A fitted model's guesses for materials that may not exist (not simulated directly).

With ML-r²SCAN+D3, we obtain for glassy S-Se-Ge-As (19 at.% Se, 15 at.% Ge and 10 at.% As, balance S) (remark: a learned potential made the glass) a ΔEf of -0.11 eV atom⁻¹. With ML-r²SCAN+D3, we obtain for amorphous Ge36As19Te45 (remark: a learned potential made the glass) a ΔEf of 0.08 eV atom⁻¹. With ML-r2SCAN, we obtain for glassy SiMgTiON (29.5 at.% Si, 6.3 at.% Mg, 3.5 at.% Ti, 37 at.% O and 23.6 at.% N) (remark: a learned potential made the glass) a ΔEf of -2.14 eV atom⁻¹. With ML-r2SCAN, we obtain for amorphous As89Sc11 oxynitride with 14% N (remark: a learned potential made the glass) a ΔEf of -1.78 eV atom⁻¹.